Provenance: each value below was estimated by a machine-learned model emulating the named method, and none was calculated or measured. Some random noise has been added.

The estimated r2SCAN solute segregation energy (energy with the dopant at its preferred interface site less that with it in the semiconductor) for substitutional In at the buried interface of Ni3Ge-covered Si(110) (remark: an idealized interface) is about -1.3 eV.
Density functional theory with estimated r2SCAN+rVV10 puts the relaxed work of separation (impurity left on the energetically preferred surface) for Ce(111) on MoB(110) (α-MoB structure) with 4.0e14 atoms/cm² of Al trapped beneath the film (remark: this method has passed no lab check, and failed one on pairs that react) at 3.36 J/m².
With exchange and correlation described by estimated r2SCAN, the interface segregation energy for substitutional Sn on the Si site at the interface of Si(001) with an overlayer of Mo (remark: an idealized interface) is -0.2 eV.
According to estimated HSE06, the pairing energy (isolated neutral defects minus neutral pair, positive if bound) for one S atom in an interstitial position adjacent to P occupying one O site in hafnon, HfSiO4 equals 2.6 eV.
